{"formula": "PdSn/ZnO(0001) stack", "xc": "ML-r2SCAN with HSE06 band edges", "remark": "this method failed a lab check", "electron injection barrier [eV]": -0.10}
{"formula": "Eu/AlGaN2(10-10) stack", "xc": "ML-r2SCAN with HSE06 band edges", "remark": "this method failed a lab check", "electron injection barrier [eV]": 1.81}